Crystal & Symmetry & Theory & Mean in-plane tensile surface stress [N/m] \\
\hline
Co$_2$NiCuBe$_3$ (1 0 0) surface & I4mm, No. 107 & ML-r²SCAN & 2.00 \\
MgRh$_4$Cu$_3$ (1 1 4) surface & I4/mmm, No. 139 & ML-r²SCAN & 2.01 \\